Estimated by a model fitted to DFT

surrogate r2SCAN+rVV10 gives Pm-3n V3Sb(110) on P-6m2 WC(10-10) a work of separation of 5.59 J/m2.
surrogate r2SCAN+rVV10 predicts that hexagonal Dy(10-10)/hexagonal GaN(10-10) (remark: this method failed a lab check: work of separation) has a work of separation of 3.01 J/m2.
surrogate r2SCAN+rVV10 gives fcc Rh(100)/tetragonal Ti₅Si₄(001) a work of separation of 5.37 J/m2.
surrogate r2SCAN+rVV10 gives β′-TaRu(101)/rhombohedral BiAlO₃(11-20) (remark: this method failed a lab check: work of separation) a work of separation of 3.67 J/m2.
surrogate r2SCAN+rVV10 gives orthorhombic CoGe₂(110)/tetragonal CuMnAs(100) a work of separation of 2.56 J/m2.
surrogate r2SCAN+rVV10 gives fcc Rh(100)/cubic ZnGa₂O₄(100) (remark: this method failed a lab check: work of separation) a work of separation of 2.25 J/m2.
surrogate r2SCAN+rVV10 gives orthorhombic Ir₂Si(010)/pyrite-type PdSb₂(110) a work of separation of 2.65 J/m2.
surrogate r2SCAN+rVV10 predicts that anti-ThCr2Si2-type La₂BiO₂(103)/monoclinic GdNbO₄(010) (remark: this method failed a lab check: work of separation) has a work of separation of 0.96 J/m2.
surrogate r2SCAN+rVV10 gives Fm-3m Al(110) on C2/m In2Ge2O7(111) (remark: this method failed a lab check: work of separation) a work of separation of 2.66 J/m2.
surrogate r2SCAN+rVV10 gives monoclinic Ni₃Sn₄(100)/orthorhombic Bi₂SiO₅(110) (remark: this method failed a lab check: work of separation) a work of separation of 1.43 J/m2.
surrogate r2SCAN+rVV10 predicts that fluorite-type DyH₂(110)/Ruddlesden-Popper Ba₂ZrS₄(001) (remark: this method failed a lab check: work of separation) has a work of separation of 0.88 J/m2.
surrogate r2SCAN+rVV10 gives Im-3m Na(100) on R-3m PtCoO2(0001) a work of separation of 3.53 J/m2.
surrogate r2SCAN+rVV10 predicts that orthorhombic CaAg(111)/tetragonal CuBSe₂(110) (remark: this method failed a lab check: work of separation) has a work of separation of 1.09 J/m2.
surrogate r2SCAN+rVV10 gives orthorhombic PtSi(100)/hexagonal MgB₂(10-10) a work of separation of 3.4 J/m2.
surrogate r2SCAN+rVV10 gives tetragonal NbP(001)/CsCl-type TlCl(100) (remark: this method failed a lab check: work of separation) a work of separation of 1.16 J/m2.
surrogate r2SCAN+rVV10 predicts that Fm-3m Pt(100) on R-3 ZnPdF6(01-12) (remark: this method failed a lab check: work of separation) has a work of separation of 1.02 J/m2.
surrogate r2SCAN+rVV10 predicts that Fm-3m HfC(100) on P42/nmc HfO2(001) (remark: this method failed a lab check: work of separation) has a work of separation of 1.86 J/m2.
surrogate r2SCAN+rVV10 gives hexagonal WC(11-20)/monoclinic TaSb₂(001) a work of separation of 4.79 J/m2.
surrogate r2SCAN+rVV10 gives hexagonal Sr(10-11)/rhombohedral Sr₂NBr(10-14) (remark: this method failed a lab check: work of separation) a work of separation of 0.59 J/m2.
surrogate r2SCAN+rVV10 predicts that Fm-3m YB12(111) on Im-3m Li(110) has a work of separation of 3.09 J/m2.
surrogate r2SCAN+rVV10 predicts that fcc Rh(110)/orthorhombic HfGeTe₄(010) (remark: this method failed a lab check: work of separation) has a work of separation of 2.21 J/m2.
surrogate r2SCAN+rVV10 predicts that L12 ThRh₃(111)/hexagonal MoN(11-20) has a work of separation of 4.13 J/m2.
surrogate r2SCAN+rVV10 predicts that fcc Cu(111)/cubic K₂PtCl₆(111) (remark: this method failed a lab check: work of separation) has a work of separation of 0.83 J/m2.
surrogate r2SCAN+rVV10 predicts that bcc Ra(100)/rhombohedral LiPb(11-20) has a work of separation of 1 J/m2.
surrogate r2SCAN+rVV10 gives the interface between Al(001) and W-ended W₂B(001) (CuAl2 type) (remark: this method has passed no lab check, and failed one on pairs that react) a work of separation of 4.45 J/m2.
surrogate r2SCAN+rVV10 predicts that tetragonal MnF₂(100)/SiC(100) [F-43m] has a work of separation of 1.78 J/m2.
surrogate r2SCAN+rVV10 predicts that CsCl-type SmRh(100)/hexagonal Ho(10-11) has a work of separation of 3.92 J/m2.
surrogate r2SCAN+rVV10 gives TiSi₂(001) [Fddd]/tetragonal BaCu₂O₂(001) (remark: this method failed a lab check: work of separation) a work of separation of 2.03 J/m2.
surrogate r2SCAN+rVV10 predicts that monoclinic LuNbO₄(110)/β-BeO₂H₂(001) has a work of separation of 0.97 J/m2.
surrogate r2SCAN+rVV10 predicts that tetragonal Ti₂N(110)/trigonal ThCu₂P₂(0001) (remark: this method failed a lab check: work of separation) has a work of separation of 3.2 J/m2.
surrogate r2SCAN+rVV10 predicts that rhombohedral CuRhO₂(01-12)/cubic CdS(110) has a work of separation of 1.36 J/m2.
surrogate r2SCAN+rVV10 predicts that the interface between Pb(111) and Al₂O₃(100) (β-gallia structure) (remark: this method failed a lab check: a work of adhesion's change between two substrates) has a work of separation of 0.4 J/m2.